Surrogate-model predictions

At the surrogate HSE06 hybrid DFT level, Ag on Si's site next to Be on Si's site in 4H-SiC (P63mc) shows a binding energy (positive if they attract) (Ag_Si(0) + Be_Si(0) → Ag_Si–Be_Si(0)) of 0.99 eV.
According to ML-estimated HSE06 hybrid DFT, the complex formed by substitutional antimony and a vanadium interstitial defect in diamond cubic Si (Fd-3m) has a binding energy (positive if they attract) (Sb_Si(+1) + vanadium_i(0) + e⁻ → Sb_Si–vanadium_i(0)) of 0.34 eV.
At the ML-predicted HSE06 hybrid DFT level, the complex formed by a substitutional tin impurity at the gallium site and a fluorine interstitial defect in alpha-GaN shows a binding energy (positive if they attract) (between neutral defects) of 3.14 eV.
At the ML-predicted HSE06 hybrid DFT level, the complex formed by a substitutional lutetium impurity at the hafnium site and a substitutional tungsten impurity at the hafnium site in ferroelectric orthorhombic HfO2 shows a binding energy (positive if they attract) (Lu_Hf(-1) + W_Hf(0) → Lu_Hf–W_Hf(-1)) of 0.06 eV.
At the ML-predicted HSE06 hybrid DFT level, Y on Al's site next to interstitial Be in wurtzite AlN (P63mc) shows a binding energy (positive if they attract) (Y_Al(0) + Be_i(+2) → Y_Al–Be_i(+2)) of 0.5 eV.
At the ML-HSE06 hybrid DFT level, the complex formed by a substitutional iron impurity at the aluminum site and a substitutional iron impurity at the aluminum site in α-Al2O3 shows a binding energy (positive if they attract) (Fermi level at the conduction band's bottom) of -0.81 eV.
According to estimated HSE06 hybrid DFT, the complex formed by substitutional tungsten and a sodium interstitial defect in C (Fd-3m) has a binding energy (positive if they attract) (between neutral defects) of 2.79 eV.
At the estimated HSE06 hybrid DFT level, the complex formed by a substitutional arsenic impurity at the silicon site and a substitutional sodium impurity at the silicon site in α-quartz SiO2 (P3221) shows a binding energy (positive if they attract) (As_Si(+1) + Na_Si(0) → As_Si–Na_Si(+1)) of 1.31 eV.